Learned estimates of DFT results for materials that may not exist.

Calculations on Te substituting for Se (Te_Se) in Ag3InGa2Se6 (I-4, No. 82) with an ML model of the study of a defect (r2SCAN+rVV10, against HSE06's band edges) (remark: further charges may be stable) yield a defect's formation energy in mid-gap, under the growth that favours it of 0.1 eV.

With ML-r2SCAN with HSE06 band edges, we obtain for F substituting for S (F_S) in BiGa2S4 (P4/nnc, No. 126) (at the defect's most favorable μ limit) (remark: further charges may be stable) a formation energy with Fermi level in mid gap of 1.1 eV.

Calculations on F substituting for S (F_S) in Ge6As7PdS22 (P21/c, No. 14) (at the defect's most favorable μ limit) with ML-r2SCAN with HSE06 band edges (remark: further charges may be stable) yield a formation energy with Fermi level in mid gap of 0.8 eV.

Calculations on O on S's site in Mg3SeS2 (Immm) (in the growth that favours it most) with ML-r2SCAN with HSE06 band edges (remark: further charges may be stable) yield a formation energy with Fermi level in mid gap of 1.3 eV.

Calculations on F on Te's site in Te2SO7 (Pmn21) (in the growth that favours it most) with ML-r2SCAN+rVV10 with HSE06 band edges (remark: further charges may be stable) yield a formation energy with Fermi level in mid gap of 1.5 eV.

Calculations on Fe substituting for Mg (Fe_Mg) in MgSiAs2 (I-42d, No. 122) (at the defect's most favorable μ limit) with ML-r2SCAN with HSE06 band edges (remark: further charges may be stable) yield a formation energy with Fermi level in mid gap of 1.1 eV.

With ML-r2SCAN+rVV10 with HSE06 band edges, we obtain for Li substituting for Cd (Li_Cd) in Cu2CdGeTe2Se2 (C2, No. 5) (at the defect's most favorable μ limit) (remark: further charges may be stable) a formation energy with Fermi level in mid gap of 0.2 eV.

With ML-r2SCAN with HSE06 band edges, we obtain for Cl on S's site in NdPS (Pnma) (in the growth that favours it most) (remark: further charges may be stable) a formation energy with Fermi level in mid gap of -0.3 eV.

With ML-r2SCAN with HSE06 band edges, we obtain for an Ac antisite on the In site (Ac_In) in BaAc2In2O7 (P42/mnm, No. 136) (at the defect's most favorable μ limit) (remark: further charges may be stable) a formation energy with Fermi level in mid gap of 1.4 eV.

With ML-r2SCAN with HSE06 band edges, we obtain for La substituting for Ba (La_Ba) in pabstite (BaSnSi3O9) (at the defect's most favorable μ limit) (remark: further charges may be stable) a formation energy with Fermi level in mid gap of 0.2 eV.

With ML-r2SCAN+rVV10 with HSE06 band edges, we obtain for F substituting for S (F_S) in Ge2SeS (P21/m, No. 11) (at the defect's most favorable μ limit) (remark: further charges may be stable) a formation energy with Fermi level in mid gap of 1.3 eV.

Calculations on a Cd vacancy (V_Cd) in CdCN2 (P63/mmc, No. 194) (at the defect's most favorable μ limit) with ML-r2SCAN with HSE06 band edges (remark: further charges may be stable) yield a formation energy with Fermi level in mid gap of 2.5 eV.

Calculations on an interstitial Ne atom (Ne_i) in CdZn3Se4 (P-43m, No. 215) with an ML model of the study of a defect (r2SCAN, against HSE06's band edges) (remark: further charges may be stable) yield a defect's formation energy in mid-gap, under the growth that favours it of 1.3 eV.

With ML-r2SCAN with HSE06 band edges, we obtain for Se vacancy in Li13Pa2V3Se6S10 (P42/m) (in the growth that favours it most) (remark: further charges may be stable) a formation energy with Fermi level in mid gap of 1.8 eV.

Calculations on a copper-on-praseodymium antisite in Ga-1212 (GaCu2PrSr2O7) (under the most favorable growth conditions for the defect) with ML-r2SCAN with HSE06 band edges (remark: further charges may be stable) yield a formation energy with Fermi level in mid gap of 1.5 eV.

With ML-r2SCAN with HSE06 band edges, we obtain for Sn on Ga's site in ZnGa2SiAs4 (I-42m) (in the growth that favours it most) (remark: further charges may be stable) a formation energy with Fermi level in mid gap of 0.5 eV.